monoclinic Li₂ZrF₆ [P2₁/c] was studied in ML-r²SCAN shifted to the HSE06 gap, where its Δn(λ → ∞) equals 0.020. monoclinic Ba₂GeTeSeO₂ [Cm] was studied in ML-r²SCAN+rVV10 shifted to the HSE06 gap, where its Δn(λ → ∞) equals 0.26. orthorhombic BaGa₂Se₄ [Cccm] was studied in ML-r²SCAN+rVV10 shifted to the HSE06 gap, where its Δn(λ → ∞) equals 0.16. Within ML-r²SCAN+U shifted to the HSE06 gap, hexagonal SiGe₂Te₃S₁₅ [P6̄] is found to have a Δn(λ → ∞) of 0.20. monoclinic K₂Li₄Sb₂Pb₃I₁₂Br₈ [P2] was studied in ML-r²SCAN+rVV10 shifted to the HSE06 gap, where its Δn(λ → ∞) equals 0.07. Ba2Cu(AsO4)2 [C2/m] was studied in ML-r²SCAN shifted to the HSE06 gap, where its Δn(λ → ∞) equals 0.06. Within ML-r²SCAN shifted to the HSE06 gap, Y3SbO7 [P-1] is found to have a Δn(λ → ∞) of 0.023. Within ML-r²SCAN+rVV10 shifted to the HSE06 gap, triclinic C₁₁H₁₁N₃O₂S [P1̄] is found to have a Δn(λ → ∞) of 0.4. Within ML-r²SCAN+U shifted to the HSE06 gap, Mn2RuSbO6 [P21/c] is found to have a Δn(λ → ∞) of 0.10. rhombohedral CH₃O₄PZn [R3̄] was studied in ML-r²SCAN+rVV10 shifted to the HSE06 gap, where its Δn(λ → ∞) equals 0.016. monoclinic Ba₃Ra₂La₅Ga₅O₂₀ [Cm] was studied in ML-r²SCAN shifted to the HSE06 gap, where its Δn(λ → ∞) equals 0.019. rhombohedral La₂MgPtO₆ [R3̄] was studied in ML-r²SCAN shifted to the HSE06 gap, where its Δn(λ → ∞) equals 0.05.